Properties predicted by machine learning for possibly hypothetical materials.

Tb7Cu3Te12 (P1)
functional: ML-r2SCAN+rVV10
formation energy per atom: -1.32 eV per atom

LaZn2 (Fd-3m), (111) surface
functional: ML-r2SCAN
E_vac − EF: 2.61 eV

NiV(PO4)2 (P21/m)
functional: ML-r2SCAN, quasi-harmonic to first order
r²SCAN orientation-averaged coefficient of linear thermal expansion at 300 K: 9.5 ppm/K

La3GaO6 (Cmc21)
functional: ML-r2SCAN
mean κ_lat at 300 K with no phonon–isotope scattering (r2SCAN phonon BTE): 3.4 W m-1 K-1

Sr3SnTe4 (R-3m), (0001) surface
functional: ML-r2SCAN
E_vac − E_VBM: 5.18 eV

BaHCl (001) (P4/nmm)/RbCaF3 (100) (Pm-3m) interface
functional: ML-r2SCAN+rVV10
remark: this method failed a lab check
work of interfacial separation: 0.46 J m-2

amorphous Ba0.7Ta0.3O1.45/GaN interface
functional: ML-r2SCAN with hybrid band edges
remark: a learned potential made the glass; this method failed a lab check
electron tunneling barrier: 1.55 eV

TiPt2Ag (I4/mmm)
functional: ML-r2SCAN
ħω_p: 4.62 eV

Ca3CdO4 (Pm-3m), (221) surface
functional: ML-r2SCAN
γ_surf: 1.23 J m-2

VN2 (Pnma)
functional: ML-r2SCAN
G-modulus: 124 GPa

Tl on amorphous Al2O3
functional: ML-r2SCAN
remark: a learned potential made the glass; this method failed a lab check
effective work function of the metal on the dielectric: 3.74 eV

Hf2ON2 (P1), Cl-for-O substitution, under the most favorable growth conditions for the defect
functional: ML-r2SCAN with HSE06 band edges
remark: further charges may be stable
formation energy (EF = Eg/2): 1.74 eV

PbSbF7 (P2_1/m), at 300 kelvin
functional: ML-r2SCAN
κ_lat without phonon-isotope scattering: 0.72 W m-1 K-1

film of NbAs (001) (I4_1md) on SrO (100) (Fm-3m)
functional: ML-r2SCAN+rVV10 with HSE06 band edges
remark: this method failed a lab check
n-type SBH: 0.70 eV

Si0.03125Ge0.96875/ZnS0.375Te0.625 on In0.9375Ga0.0625P(001)
functional: ML-HSE06 with spin–orbit coupling
remark: this method failed a lab check
Ec(ZnS0.375Te0.625) - Ec(Si0.03125Ge0.96875): 0.63 eV

amorphous Si56N18H26 (density 2.288 g/cm³)
functional: ML-r2SCAN+rVV10
remark: a learned potential made the glass
ΔE_form: -0.18 eV per atom